Near room temperature, the ML-estimated room-temperature resistivity of LaSi$_{0.03}$Ge$_{0.97}$Pt is 290 μΩ·cm.